Rough figures, taken from calculations and perturbed at random.

The approximate r2SCAN data give the impurity energy at the interface relative to the Si interior for the Si/Si0.75Ge0.25(001) heterojunction with Cu incorporated interstitially at the interface (incorporated dose: 0.83x10^14 at/cm2) (remark: the alloy is an ordered stand-in) as 0.1 eV.
The entry for the interface of HgxMg1−xS (x = 0.625) with CdS1−xSex (x = 0.3125), pseudomorphic on InP(110) records the approximate HSE06 + spin-orbit coupling conduction band discontinuity ΔE_c (positive if higher in CdS0.6875Se0.3125) as about 0.4 eV.
For Cu as an interstitial at the interface of Ge on Si0.25Ge0.75(001) (0.79×10¹⁴ per cm²) (remark: another sort of site lies lower; the alloy is an ordered stand-in), the impurity energy at the interface relative to the Ge interior expected from approximate r2SCAN is about 0.0 eV.
Evaluating the (0/-1) CTL below the CBM for Ca on Ga's site next to Mg on Ga's site in beta-Ga2O3 (C2/m) with approximate HSE06 gives 3.4 eV.
Approximate r²SCAN+rVV10 with HSE06 band edges predicts the conduction band discontinuity ΔE_c (positive if higher in AlSb) for cubic aluminum antimonide (111)B/rhombohedral bismuth telluride (0001) to be 2.63 eV.
